Approximate values: calculated results with some random noise added.

The charge-state transition level (1-/2-) referenced to the VBM that approximate PBE0 assigns to aluminum substituting for silicon adjacent to aluminum substituting for silicon in sinoite (disilicon dinitride oxide) is 2.01 eV.
The approximate HSE result for the pair binding energy (neutral pair from neutral constituents, isolated defects minus complex) of zirconium substituting for aluminum adjacent to hafnium substituting for aluminum in alpha-alumina is about 1.86 eV.
As for beryllium substituting for gallium adjacent to aluminum substituting for gallium in beta-gallium oxide, the pair binding energy (neutral pair from neutral constituents, isolated defects minus complex) with approximate HSE comes out at about 0.1 eV.
The table lists the approximate r²SCAN relative energy of the most stable configuration found at 4.28 Å separation (q = +2, closest pair set to zero) for germanium substituting for indium adjacent to fluorine substituting for oxygen in bixbyite indium oxide (Ia-3) as 0.23 eV.
Here the pair binding energy (neutral pair from neutral constituents, isolated defects minus complex) for nitrogen substituting for phosphorus adjacent to magnesium substituting for gallium in 3C-gallium phosphide is given by approximate HSE as about 0.92 eV.
Density functional theory with approximate r²SCAN puts the E<sub>m</sub> (3D, upper bound) for diffusion of interstitial germanium in beryllium oxide (P6<sub>3</sub>mc, wurtzite, charge state 0) at 0.98 eV.
Approximate r²SCAN strongest segregation energy for Cu alloyed with Tc (T = 500 K): -0.29 eV.
Within approximate r2SCAN+rVV10 with HSE06 band edges, the VBO (SrMg<sub>2</sub>Bi<sub>2</sub> relative to Bi<sub>2</sub>Te<sub>2</sub>S) for P-3m1 SrMg2Bi2(0001) on R-3m Bi2Te2S(0001) comes to 2.09 eV.
We consider nitrogen substituting for oxygen in ordered Hf<sub>0.5</sub>Zr<sub>0.5</sub>O<sub>2</sub> (Pc, alloy in an ordered configuration), for which the approximate HSE metastable charge-state transition level (4+/3+) under the CBM is 4.29 eV.
Approximate HSE06 with spin–orbit coupling | In<sub>0.375</sub>Ga<sub>0.625</sub>As<sub>0.3125</sub>Sb<sub>0.6875</sub>/In<sub>0.1875</sub>Al<sub>0.125</sub>Ga<sub>0.6875</sub>Sb, (110) orientation, at the in-plane lattice constant of GaSb | CBO (In<sub>0.1875</sub>Al<sub>0.125</sub>Ga<sub>0.6875</sub>Sb relative to In<sub>0.375</sub>Ga<sub>0.625</sub>As<sub>0.3125</sub>Sb<sub>0.6875</sub>) | 0.70 eV
Approximate r²SCAN | Pd migration by the vacancy mechanism in Au (Fm-3m, fcc, on Au's site, paired with a vacancy of Au) | highest TS energy among impurity hops | about 1.0 eV
Note that the approximate r2SCAN+rVV10 with HSE06 band edges VBO (WSe<sub>2</sub> relative to WTeS) for the WTeS/WSe<sub>2</sub> vdW heterojunction (remark: this method failed a lab check: barrier for holes) is about 0.7 eV.
